Estimated by a model fitted to DFT

## PtGe(101)/NbB$_{2}$(0001)
ML-estimated r2SCAN+rVV10 results
interface separation energy: 4.36 J/m²

## HoTl(100)/Gd$_{2}$Ti$_{2}$O$_{7}$(100)
ML-estimated r2SCAN+rVV10 results
remark: this method failed a lab check: work of separation
interface separation energy: 2.47 J/m²

## TiC(100)/Sr$_{3}$GeO(010)
ML-estimated r2SCAN+rVV10 results
remark: this method failed a lab check: work of separation
interface separation energy: 1.24 J/m²

## Ge(111)/4H SiC(0001)A
ML-estimated r2SCAN+rVV10 results
interface separation energy: 2.99 J/m²

## FeNi$_{3}$(100)/Cs$_{2}$TeCl$_{6}$(100)
ML-estimated r2SCAN+rVV10 results
remark: this method failed a lab check: work of separation
interface separation energy: 0.43 J/m²

## P-3m1 Ti2O(0001) on P2/c YTaO4(001)
ML-estimated r2SCAN+rVV10 results
remark: this method failed a lab check: work of separation
interface separation energy: 2.86 J/m²

## Li(111)/c-BN(111)A
ML-estimated r2SCAN+rVV10 results
remark: this method failed a lab check: work of separation
interface separation energy: 2.14 J/m²

## PtSn(10$\bar{1}$0)/CuRhO$_{2}$(01$\bar{1}$2)
ML-estimated r2SCAN+rVV10 results
remark: this method failed a lab check: work of separation
interface separation energy: 1.47 J/m²